Note: every value here is a machine-learned estimate of the named method's result; none was calculated or measured. Some random noise has been added.

The ML-r2SCAN+rVV10 relaxed separation work for RuAl(110) on IrO2(110) (rutile structure) with O impurities at 5.0e14 cm⁻² trapped beneath the film (remark: this method has passed no lab check, and failed one on pairs that react) is about 2.4 J/m2.
For the work of separation after relaxation of Os(0001) deposited over H at a coverage of 3/4 ML on wurtzite-type BeO(11-20) (remark: this method failed a lab check: a work of adhesion's change between two substrates), ML-r2SCAN+rVV10 yields 0.23 J/m2.
The work of adhesion (energy per area to part the interface into relaxed surfaces, leaving the impurity where the energy is lower) for the CuPd(110)-on-α-cristobalite-type SiO2(111) interface carrying 1.9e14 Si atoms per square centimetre (remark: not checked against measurements), according to ML-r2SCAN, is about 0.52 J/m2.
As for bixbyite-type Y2O3(110) covered first with H impurities at 1.3e15 cm⁻² and then with Mo(110) (remark: this method failed a lab check: a work of adhesion's change between two substrates), the interfacial work of separation (both surfaces relaxed, impurity retained by the one that binds it more strongly) with ML-r2SCAN+rVV10 comes out at 0.9 J/m2.
Checked the ML-r2SCAN relaxed interfacial work of separation for Bi(0001) deposited over Cl at a coverage of 1.29 ML on BiOCl(001) (matlockite structure) (remark: not checked against measurements) and got about 0.17 J/m².
For the TiN(001)/Zr-ended aluminium diboride-type ZrB2(0001) interface after the addition of Ti at an areal density of 6.7 nm^-2 (remark: not checked against measurements), the work of separation (relaxed, with the impurity staying on whichever surface gives the lower energy) at the ML-r2SCAN level of theory is 2.06 J/m2.
System: the CoAl(110)-on-Mo-ended A15-type Mo3Si(001) interface carrying 1.1e15 Si atoms per square centimetre (remark: not checked against measurements); functional: ML-r2SCAN; relaxed film-substrate work of separation: about 3.2 J/m².
